Surrogate-model predictions for possibly hypothetical materials (not calculations):

We ran ML-r²SCAN on amorphous 40.9Ga₂O₃–16.5Ta₂O₅–25.2MgO–17.3TiO₂ (mol%) (remark: a learned potential made the glass) and found that its formation energy is -2.63 eV/atom. When amorphous 88.3SiO₂–11.7Ta₂O₅ (mol%) is calculated with ML-r²SCAN (remark: a learned potential made the glass), the formation energy is -2.93 eV/atom. When amorphous S70Sr30 oxide is calculated with ML-r²SCAN (remark: a learned potential made the glass), the formation energy is -2.41 eV/atom. We ran ML-r²SCAN on amorphous 85.7SiO₂–10.9Sc₂O₃–3.4La₂O₃ (mol%) (remark: a learned potential made the glass) and found that its formation energy is -3.09 eV/atom. When amorphous Si₀.₇₉La₀.₁₁Al₀.₁O₁.₄₀₂N₀.₃₂₉ is calculated with ML-r²SCAN (remark: a learned potential made the glass), the formation energy is -2.61 eV/atom. We ran ML-r²SCAN on amorphous 58SiO₂–26MgO–16SrO (mol%) (remark: a learned potential made the glass) and found that its formation energy is -3.01 eV/atom. We ran ML-r2SCAN+D3 on amorphous Ge₃₁Ga₁₃Sb₁₀Se₄₆ (remark: a learned potential made the glass) and found that its formation energy is -0.20 eV/atom. We ran ML-r²SCAN on amorphous As53Ti29Mg18 oxide (remark: a learned potential made the glass) and found that its formation energy is -2.40 eV/atom. We ran ML-r2SCAN+D3 on amorphous Si₈Ge₄Te₆₈S₂₀ (remark: a learned potential made the glass) and found that its formation energy is -0.05 eV/atom. When amorphous As₂₆Sb₂₄Si₁₇S₃₃ is calculated with ML-r2SCAN+D3 (remark: a learned potential made the glass), the formation energy is -0.22 eV/atom. When amorphous Si₁₁Ga₃S₈₆ is calculated with ML-r2SCAN+D3 (remark: a learned potential made the glass), the formation energy is -0.19 eV/atom. We ran ML-r²SCAN on amorphous Si81Ti19 oxide (remark: a learned potential made the glass) and found that its formation energy is -2.94 eV/atom. When amorphous 43.2Ta₂O₅–40MgO–16.8La₂O₃ (mol%) is calculated with ML-r²SCAN (remark: a learned potential made the glass), the formation energy is -3.10 eV/atom. We ran ML-r²SCAN on amorphous Si59Ta36Ti5 oxynitride with 31% N (remark: a learned potential made the glass) and found that its formation energy is -2.25 eV/atom. When amorphous 55La₂O₃–41Ga₂O₃–4Y₂O₃ (mol%) is calculated with ML-r²SCAN (remark: a learned potential made the glass), the formation energy is -3.03 eV/atom. We ran ML-r2SCAN+D3 on amorphous As₄₂Ga₉Se₂₃S₂₆ (remark: a learned potential made the glass) and found that its formation energy is -0.14 eV/atom.